Surrogate-model predictions

surrogate r2SCAN predicts that I migration by the vacancy mechanism in SiC (space group F-43m) (3C, on Si's site, paired with a vacancy of Si, charge -1) has a migration barrier of 4.53 eV.

ML-predicted r2SCAN gives Se in interstitial configuration carrying total charge +2 in CaF2 (space group Fm-3m) (fluorite-type) a migration barrier of 1.52 eV.

ML-predicted HSE06 predicts that Si atom at an interstitial site with charge +2 in α-Al2O3 has a diffusion barrier of 2.58 eV.

ML-r2SCAN gives the interstitial Hf atom with charge +4 in bixbyite Sc2O3 a hopping barrier for long-range diffusion of 2.28 eV.

ML-r2SCAN predicts that Pd interstitial in charge state 0 in ZnTe (zinc-blende) has a diffusion barrier of 0.42 eV.

estimated r2SCAN predicts that substitutional Br on the N sublattice diffusing with a N vacancy with charge +3 in wurtzite GaN has a diffusion barrier of 3.93 eV.

estimated HSE06 gives the Pd interstitial with charge 0 in ZrO2 (tetragonal) an activation energy for migration of 1.38 eV.

surrogate r2SCAN predicts that titanium migration by the interstitial mechanism in In2O3 (space group Ia-3) (bixbyite, charge +3) has an energy barrier for diffusion (excluding formation) of 1.47 eV.